Surrogate-model predictions

Compound, Method, Remark, Work of separation [J/m²]
film of monoclinic TaSb2(001) on orthorhombic Gd3NbO7(010), estimated r2SCAN+rVV10, this method failed a lab check: work of separation, 1.36
film of hexagonal Hf(0001) on cubic YMg(100), estimated r2SCAN+rVV10, -, 2.61